Surrogate-model predictions

[ML-predicted r2SCAN] 3C-SiC, P in interstitial configuration in charge state +3: kinetic barrier to long-range diffusion = 2.63 eV
[surrogate HSE06] wurtzite AlN (space group P63mc), single Sn atom replacing Al directly beside As at a site normally held by N: complex binding energy for total charge -1 = 0.69 eV
[estimated HSE06] MgO (space group Fm-3m), complex of Sr in place of one Mg atom and Zn in place of one Mg atom: complex binding energy, Sr_Mg(+1) + Zn_Mg(+1) → Sr_Mg–Zn_Mg(+2) = 0.08 eV
[ML-HSE06] diamond cubic Si, Pd at a Si site next to Pd in place of one Si atom: binding energy evaluated at the conduction band's bottom = 1.04 eV
[surrogate HSE06] B3 AlAs, Ca on Al's site next to interstitial Cl (remark: shallow levels aren't counted): +1/0 ionization level above the VBM = 0.04 eV
[estimated HSE06] alpha-SnO, complex of B in place of one Sn atom and Ge on the Sn site: binding energy in the neutral charge state = 0.05 eV
[ML-estimated HSE06] diamond, Ga on C's site next to Si on C's site (remark: shallow levels aren't counted): ε(0/-1) above the valence band maximum = 2.72 eV
[ML-estimated r2SCAN] Ge (space group Fd-3m), O_Ge-V_Ge pair in charge state -2, diamond-cubic: rate-limiting migration barrier = 1.22 eV
[ML-predicted HSE06] Hf0.5Zr0.5O2 in hafnia's polar orthorhombic form, with Hf and Zr in alternate (001) planes, Ta_int with charge +5: migration barrier = 2.45 eV
[ML-predicted HSE06] monoclinic ZrO2 (space group P21/c), complex of one C atom in place of a host O atom and one As atom in place of a host Zr atom at nearest-neighbour separation (remark: shallow levels aren't counted): ε(-3/-5) − E_V = 5.15 eV
[ML-estimated HSE06] bulk hexagonal BN, single Cu interstitial with P on the B sublattice as its nearest neighbour (remark: shallow levels aren't counted): thermodynamic charge transition level (0/-1) from the valence band = 4.19 eV
[ML-HSE06] sapphire (Al2O3), Fe on Al's site next to interstitial N (remark: shallow levels aren't counted): transition level above valence band (-2/-3) = 8.01 eV